Estimated by a model fitted to DFT

ZnTe (space group F-43m), complex of a W_Zn substitution and an extra, interstitial lithium atom by ML-predicted HSE06 (remark: shallow levels aren't counted) => +3/+2 charge-state transition energy above the VBM 0.16 eV
wurtzite ZnO, Fe on Zn's site next to I on O's site by estimated HSE06 (remark: shallow levels aren't counted) => +2/+1 thermodynamic level (from VBM) 1.07 eV
bulk hexagonal BN, Na on B's site next to interstitial Ni by ML-predicted HSE06 (remark: shallow levels aren't counted) => transition level above valence band (0/-1) 2.65 eV
alpha-Al2O3 (space group R-3c), Sr on Al's site next to Zr on Al's site by ML-estimated HSE06 (remark: shallow levels aren't counted) => ε(+2/+1) referenced to the valence band edge 0.49 eV
zinc-blende GaP (space group F-43m), vacant Ga site directly beside one Ta atom in place of a host Ga atom by surrogate HSE06 (remark: shallow levels aren't counted) => ε(0/-1) above the valence band maximum 0.72 eV
monoclinic ZrO2, tantalum atom occupying a zirconium site beside boron in place of one zirconium atom by surrogate HSE06 (remark: shallow levels aren't counted) => transition level for +1/0 relative to the VBM 0.82 eV
rhombohedral LaAlO3, nearest-neighbour pair of Sb on the La sublattice and substitutional Sn on the La site by ML-estimated HSE06 (remark: shallow levels aren't counted) => transition level above valence band (+1/-1) 3.81 eV
ferroelectric orthorhombic HfO2, one W atom in place of a host Hf atom and the Mg_Hf substitutional defect side by side by ML-predicted HSE06 (remark: shallow levels aren't counted) => (-1/-2) level measured from the valence band maximum 3.9 eV
4H-SiC, substitutional Pd on the Si sublattice next to a Be_i interstitial by estimated HSE06 (remark: shallow levels aren't counted) => ε(+2/+1) referenced to the valence band edge 0.06 eV
2H-WSe2, nearest-neighbor pair of a V_Se vacancy and S replacing a Se atom by surrogate HSE06 (remark: shallow levels aren't counted) => ε(0/-1) referenced to the valence band edge 1.08 eV
quartz (SiO2) (space group P3221), P-on-Si substitution and a single K interstitial side by side by ML-HSE06 (remark: shallow levels aren't counted) => 0/-2 level, VBM-referenced 7.41 eV
zinc-blende InP, one Sc atom in place of a host In atom in the first coordination shell of Cu occupying one In site by ML-predicted HSE06 (remark: shallow levels aren't counted) => location of ε(0/-1) above the valence band edge 0.25 eV
wurtzite AlN (space group P63mc), complex of one Zr atom in place of a host Al atom and one As atom in place of a host N atom at nearest-neighbour separation by surrogate HSE06 (remark: shallow levels aren't counted) => transition level for +3/+2 relative to the VBM 0.32 eV
HfZrO4 (space group Pc), Li on Zr's site next to P on O's site, an ordered alloy by estimated HSE06 (remark: shallow levels aren't counted) => 0/-2 ionization level above the VBM 3.33 eV
zircon, ZrSiO4, single N atom replacing O and one Nb atom in place of a host Si atom on neighbouring sites by ML-estimated HSE06 (remark: shallow levels aren't counted) => +1/0 charge-state transition energy above the VBM 1.75 eV
zinc-blende GaAs, Li on Ga's site next to Zn on Ga's site by ML-HSE06 (remark: shallow levels aren't counted) => transition level above valence band (-1/-2) 0.36 eV